1. nickel containing dissolved gold at 750 kelvin: ML-r2SCAN meta-GGA intergranular segregation free energy -0.6 eV
2. CdS0.1875Se0.8125/InAs0.875Sb0.125 on GaAs0.1875Sb0.8125(001): ML-HSE06+SOC (remark: this method failed a lab check) ΔE_v (CdS0.1875Se0.8125 relative to InAs0.875Sb0.125) -1.1 eV
3. ordered Cd0.4Hg0.6InAsS (C2/m): ML-r2SCAN+rVV10, quasi-harmonic to first order α_V/3 at 300 K (r2SCAN) 4 ×10⁻⁶ K⁻¹
4. gold containing dissolved oxygen at 600 kelvin: ML-r2SCAN meta-GGA intergranular segregation free energy -0.4 eV
5. C2O6Sn (P21): ML-r2SCAN+rVV10 E_f -1.5 eV per atom
6. cubic LaMg3(111)/monoclinic PbTi3O7(001) interface: ML-r2SCAN+rVV10 with HSE06 band edges (remark: this method failed a lab check) φ_Bn 0.4 eV
7. amorphous Al84Zr16 oxide: ML-r2SCAN+rVV10 (remark: a learned potential made the glass) Young modulus 156 GPa
8. wurtzite-stannite Cu2MgS4Si, Co_Mg defect: ML-DD-RSH-CAM (remark: further charges may be stable) trap level E_t − E_v (0/+) 0.6 eV